A fitted model's guesses for possibly hypothetical materials (not calculations)

| Compound | Theory | Remark | Work of separation [J m-2] |
|---|---|---|---|
| C2/c Ta2O5 (100) deposited on Pm-3m MgAg (110) | ML-r2SCAN+rVV10 | this method failed a lab check | 1.14 |
| R-3m PtCoO2 (11-20) deposited on Pm-3m Pd3Sn (100) | ML-r2SCAN+rVV10 | this method failed a lab check | 2.63 |
| C2/m Ni3Sn4 (001) deposited on P4_2/mnm GeO2 (110) | ML-r2SCAN+rVV10 | this method failed a lab check | 1.20 |
| Pm-3m PdCu3 (100) deposited on Fm-3m LaN (100) | ML-r2SCAN+rVV10 | this method failed a lab check | 1.88 |